Values estimated by a neural network for real and hypothetical materials

ML-r2SCAN+rVV10 predicts that Bi(0001) on Si-ended Ti3SiC2(0001) (312 MAX structure) (remark: this method failed a lab check) has a work of separation W<sub>sep</sub> of 0.81 J/m^2. ML-r2SCAN+rVV10 gives Au(111) on ZnWO4(010) (wolframite structure) (remark: this method failed a lab check) a work of separation W<sub>sep</sub> of 0.60 J/m^2. ML-r2SCAN+rVV10 gives the Ir (111)–Mo<sub>2</sub>C (101) interface (remark: this method failed a lab check) a work of separation W<sub>sep</sub> of 4.45 J/m^2. ML-r2SCAN+rVV10 gives Bi(0001) on ZrO2(100) (polar orthorhombic hafnia structure) (remark: this method failed a lab check) a work of separation W<sub>sep</sub> of 0.37 J/m^2.